Rough figures, taken from calculations and perturbed at random

compound, space group, case, functional, remark, result
beta-Si3N4, P63/m, O on N's site next to a vacancy of N, approximate HSE, the host may rearrange around O_N(0), binding energy (positive if they attract) (O_N(0) + v_N(-1) → O_N–v_N(-1)) 1.64 eV
α-Al₂O₃, -, complex of a N atom occupying an O lattice site and a F atom occupying an O lattice site (N_O–F_O), approximate HSE, -, binding energy (positive if they attract) (F_O(+1) + N_O(+1) → F_O–N_O(+2)) -0.28 eV
rutile SnO₂, "P4₂/mnm, No. 136", complex of an O vacancy defect and a Zn atom occupying a Sn lattice site (Vac_O–Zn_Sn), approximate HSE, -, binding energy (positive if they attract) (Zn_Sn(-2) + v_O(+2) → Zn_Sn–v_O(0)) 2.58 eV
GaN, -, complex of a Li interstitial and a Li atom occupying a Ga lattice site (Liᵢ–Li_Ga), approximate HSE, -, binding energy (positive if they attract) (between neutral defects) 3.52 eV
baddeleyite (ZrO₂), -, complex of a Sc atom occupying a Zr lattice site and a Sc atom occupying a Zr lattice site (Sc_Zr–Sc_Zr), approximate HSE, -, binding energy (positive if they attract) (Sc_Zr(0) + Sc_Zr(0) → Sc_Zr–Sc_Zr(0)) 1.22 eV
β-Ga₂O₃, -, complex of a Zn atom occupying a Ga lattice site and a Ge atom occupying a Ga lattice site (Zn_Ga–Ge_Ga), approximate HSE, -, binding energy (positive if they attract) (Ge_Ga(+1) + Zn_Ga(+1) → Ge_Ga–Zn_Ga(+2)) -0.59 eV
MgO, -, complex of a Na atom occupying a Mg lattice site and a Ga atom occupying a Mg lattice site (Na_Mg–Ga_Mg), approximate HSE, -, binding energy (positive if they attract) (Ga_Mg(-1) + Na_Mg(-1) → Ga_Mg–Na_Mg(-2)) -0.47 eV
monoclinic InGaZnO₄, "P2/m, No. 10", "complex of a F interstitial and a F interstitial (Fᵢ–Fᵢ), an ordered alloy", approximate HSE, F_i can rearrange into a lower defect, binding energy (positive if they attract) (between neutral defects) 2.86 eV